Estimated by a model fitted to DFT

crystal & theory & remark & result \\
\hline
Cs(100)/LiGa(100) junction & surrogate r2SCAN+rVV10 & - & work of separation per unit area 0.54 J m⁻² \\
P63/mmc V2GaC(0001) on I-42d SiO2(101) & surrogate r2SCAN+rVV10 & this method failed a lab check: work of separation & work of separation per unit area 3.07 J m⁻² \\
LaRh2(110)/HoS(100) junction & surrogate r2SCAN+rVV10 & - & work of separation per unit area 2.23 J m⁻² \\
Fe3Al2Si4(010)/CsAu(110) junction & surrogate r2SCAN+rVV10 & this method failed a lab check: work of separation & work of separation per unit area 1.34 J m⁻² \\
Ni3P(100)/AuI(001) junction & surrogate r2SCAN+rVV10 & this method failed a lab check: work of separation & work of separation per unit area 1 J m⁻² \\
La(001)/CaF2(110) & surrogate r2SCAN+rVV10 & this method failed a lab check: a work of adhesion's change between two substrates & interface separation energy 0.62 J m⁻² \\
RbSmO2(10-14)/YTaO4(010) junction & surrogate r2SCAN+rVV10 & - & work of separation per unit area 0.97 J m⁻² \\
Fd-3m MgCu2(100) on P-3m1 PtTe2(0001) & surrogate r2SCAN+rVV10 & - & work of separation per unit area 1.29 J m⁻² \\
Ga(010)/LaInO3(100) & surrogate r2SCAN+rVV10 & this method failed a lab check: a work of adhesion's change between two substrates & interface separation energy 1.47 J m⁻² \\
Cd(0001) on SiC(11−20) (4H structure) & surrogate r2SCAN+rVV10 & this method failed its lab check & interface separation energy 1.41 J m⁻² \\
I4/mmm ZrH2(101) on Cmcm CaSO4(001) & surrogate r2SCAN+rVV10 & this method failed a lab check: work of separation & work of separation per unit area 0.44 J m⁻² \\
Nb(100)/Zr5Al3C(10-10) junction & surrogate r2SCAN+rVV10 & - & work of separation per unit area 3.54 J m⁻² \\
Ccce AuSn4(110) on Fm-3m Al(111) & surrogate r2SCAN+rVV10 & - & work of separation per unit area 1.34 J m⁻² \\
VIr3(100)/SmRh(110) junction & surrogate r2SCAN+rVV10 & - & work of separation per unit area 4.22 J m⁻² \\
TaC(100)/SrP(10-10) junction & surrogate r2SCAN+rVV10 & this method failed a lab check: work of separation & work of separation per unit area 1.39 J m⁻² \\
ThO2(110)/InGaAs2(001) [zincblende (100)] junction & surrogate r2SCAN+rVV10 & - & work of separation per unit area 1.13 J m⁻² \\
Hf2S(0001)/YCu5(10-10) junction & surrogate r2SCAN+rVV10 & - & work of separation per unit area 3.59 J m⁻² \\
ErMg(110)/HfB12(110) junction & surrogate r2SCAN+rVV10 & - & work of separation per unit area 4.4 J m⁻² \\
Fm-3m Ni(100) on Pnna BiTaO4(100) & surrogate r2SCAN+rVV10 & this method failed a lab check: work of separation & work of separation per unit area 1.92 J m⁻² \\
Fm-3m Th(111) on P63/mmc Nd(0001) & surrogate r2SCAN+rVV10 & - & work of separation per unit area 1.97 J m⁻² \\
ScGe2(010)/RbLuO2(0001) junction & surrogate r2SCAN+rVV10 & this method failed a lab check: work of separation & work of separation per unit area 0.54 J m⁻² \\
Mg(0001)/Sn-terminated Ti2SnC(0001) & surrogate r2SCAN+rVV10 & this method has passed no lab check, and failed one on pairs that react & interface separation energy 1.6 J m⁻² \\
Hf(10-11)/TbN(100) junction & surrogate r2SCAN+rVV10 & this method failed a lab check: work of separation & work of separation per unit area 2.99 J m⁻² \\
NbO(100)/BaZnO2(01-12) junction & surrogate r2SCAN+rVV10 & this method failed a lab check: work of separation & work of separation per unit area 2.2 J m⁻² \\
Cu(111) on PdSi(111) (MnP structure) & surrogate r2SCAN+rVV10 & this method has passed no lab check, and failed one on pairs that react & interface separation energy 2.66 J m⁻² \\
FeSn(20-21)/Zr5Te4(110) junction & surrogate r2SCAN+rVV10 & - & work of separation per unit area 1.13 J m⁻² \\
Pnma Ru2Si(010) on Immm Rb2PtS2(001) & surrogate r2SCAN+rVV10 & this method failed a lab check: work of separation & work of separation per unit area 0.57 J m⁻² \\
TeO3(11-20)/MnO2(100) junction & surrogate r2SCAN+rVV10 & - & work of separation per unit area 2.64 J m⁻² \\
P63/mmc YSF(0001) on P-3m1 Ge2As2Te5(0001) & surrogate r2SCAN+rVV10 & - & work of separation per unit area 0.35 J m⁻² \\
tetragonal PbTiO3(210)/Ca2GeO4(100) junction & surrogate r2SCAN+rVV10 & - & work of separation per unit area 1.41 J m⁻² \\
tetragonal MoO2(100)/AuSn(0001) junction & surrogate r2SCAN+rVV10 & - & work of separation per unit area 0.78 J m⁻² \\
ScAl3(111)/Co2AlSi2(01-11) junction & surrogate r2SCAN+rVV10 & - & work of separation per unit area 2.6 J m⁻² \\